These calculated values have been blurred a little, so none is exact

approximate HSE06 predicts that Y on Hf's site next to Y on Hf's site in polar orthorhombic HfO2 (remark: the host may rearrange around Y_Hf–Y_Hf(+2); the host may rearrange around Y_Hf(+1)) has an association energy for Y_Hf(+1) + Y_Hf(+1) → Y_Hf–Y_Hf(+2) of 0.29 eV. approximate HSE06 predicts that the Zn_Ga-H_i complex in β-Ga2O3 has a pair binding energy at total charge 0 of 1.05 eV. approximate HSE06 predicts that a single Mo atom replacing In and Si on the In sublattice on neighbouring sites in cubic In2O3 has a binding energy (Fermi level at mid-gap) of -0.28 eV. approximate HSE06 predicts that Au on Si's site next to B on Si's site in diamond cubic Si (space group Fd-3m) has a binding energy (positive if they attract) (Au_Si(+1) + B_Si(-1) → Au_Si–B_Si(0)) of 0.48 eV. approximate HSE06 gives Mg substituting for Si next to the C-on-O substitution in α-quartz SiO2 (space group P3221) (remark: the host may rearrange around Mg_Si(0)) an energy lowering upon pairing, C_O(0) + Mg_Si(0) → C_O–Mg_Si(0) of 4.88 eV. approximate HSE06 predicts that the P-on-Si substitution and the Si vacancy side by side in 4H-SiC (remark: P_Si–v_Si can rearrange into a lower defect; v_Si can rearrange into a lower defect) has an energy released by the reaction P_Si(+1) + v_Si(-2) → P_Si–v_Si(-1) of 1.08 eV. approximate HSE06 gives B on Ge's site next to Sb on Ge's site in diamond-cubic Ge (space group Fd-3m) a binding energy (attraction positive) for B_Ge(-1) + Sb_Ge(+1) → B_Ge–Sb_Ge(0) of 0.3 eV. approximate HSE06 predicts that the nearest-neighbour configuration of the Si_Al substitutional defect and the O monovacancy in α-Al2O3 (space group R-3c) (remark: Si_Al–v_O can rearrange into a lower defect) has an energy gain upon Si_Al(-1) + v_O(0) → Si_Al–v_O(-1) of 1.59 eV. approximate HSE06 predicts that the first-neighbour pair formed by the B-on-Al substitution and N at an interstitial site in wurtzite AlN has a binding energy (positive if they attract) (B_Al(0) + N_i(0) → B_Al–N_i(0)) of 1.39 eV. approximate HSE06 gives Sc occupying one Zr site immediately neighbouring the O vacancy in monoclinic ZrO2 an energy gain upon Sc_Zr(0) + v_O(+2) → Sc_Zr–v_O(+2) of 0.27 eV. approximate HSE06 predicts that the Sc_Hf-Si_Hf complex in Hf0.5Zr0.5O2 in hafnia's polar orthorhombic form, with Hf and Zr in alternate (001) planes has a charge-neutral pair binding energy of 0.37 eV. approximate HSE06 gives S on the N site paired with a F_i interstitial in wurtzite GaN (space group P63mc) (remark: F_i can rearrange into a lower defect) a neutral binding energy of 3.09 eV. approximate HSE06 predicts that the Li_Zn-F_i pair in crystalline InGaZnO4, with Ga and Zn ordered in rows (remark: Li_Zn–F_i can rearrange into a lower defect; F_i(+1) can rearrange into a lower defect; F_i can rearrange into a lower defect) has a fixed-charge binding energy (q = +1) of -0.06 eV.